Estimated by a model fitted to DFT

Formula	System	Theory	Migration barrier [eV]
BAs	mobile interstitial H in the +1 charge state, zinc-blende	estimated r2SCAN	0.74